# Neural-network predictions (not simulated directly)

ML-r2SCAN run on amorphous La81Zr19 oxide (remark: a learned potential made the glass) finished: static relative permittivity = 26.4
ML-r2SCAN run on amorphous Si77Nb23 oxide (remark: a learned potential made the glass) finished: static relative permittivity = 5.57
ML-r2SCAN run on amorphous Zn53Cu33Ti14 oxide (remark: a learned potential made the glass) finished: static relative permittivity = 15.4
ML-r2SCAN run on melt-quenched amorphous Sc₂₇Sn₁₅As₂₆Te₃₂ (remark: a learned potential made the glass) finished: static relative permittivity = 27.8
ML-r2SCAN run on melt-quenched amorphous (Ta₂O₅)₀.₈₄(In₂O₃)₀.₁₆ (remark: a learned potential made the glass) finished: static relative permittivity = 18.3
ML-r2SCAN run on melt-quenched amorphous (TiO₂)₀.₈₀₂(Nb₂O₅)₀.₁₉₈ (remark: a learned potential made the glass) finished: static relative permittivity = 29.6
ML-r2SCAN run on melt-quenched amorphous C₂₅N₉Te₆₆ (mass density 2.417 g cm⁻³) (remark: a learned potential made the glass) finished: static relative permittivity = 23.9
ML-r2SCAN run on amorphous Al58Hf25Ni17 oxide (remark: a learned potential made the glass) finished: static relative permittivity = 12.1
ML-r2SCAN run on melt-quenched amorphous Sn₇Si₉Te₄₇Se₃₇ (remark: a learned potential made the glass) finished: static relative permittivity = 19.7
ML-r2SCAN run on melt-quenched amorphous (HfO₂)₀.₆₈₄(Lu₂O₃)₀.₁₇₁(Al₂O₃)₀.₁₄₅ (remark: a learned potential made the glass) finished: static relative permittivity = 15.8
ML-r2SCAN run on melt-quenched amorphous Al₃₁Sb₁₆Te₁₇S₃₆ (remark: a learned potential made the glass) finished: static relative permittivity = 14.9
ML-r2SCAN run on amorphous Si57Cu26P17 oxide (remark: a learned potential made the glass) finished: static relative permittivity = 5.11
ML-r2SCAN run on melt-quenched amorphous (TiO₂)₀.₉(HfO₂)₀.₁ (remark: a learned potential made the glass) finished: static relative permittivity = 30.7
ML-r2SCAN run on melt-quenched amorphous Hf₀.₈₁Te₀.₁₉O₀.₈N₀.₈ (remark: a learned potential made the glass) finished: static relative permittivity = 24.6
ML-r2SCAN run on melt-quenched amorphous (ZrO₂)₀.₅₈₂(Al₂O₃)₀.₂₄₁(Bi₂O₃)₀.₁₇₇ (remark: a learned potential made the glass) finished: static relative permittivity = 19.6
ML-r2SCAN run on melt-quenched amorphous (B₂O₃)₀.₅₃₈(PbO)₀.₄₆₂ (remark: a learned potential made the glass) finished: static relative permittivity = 9.9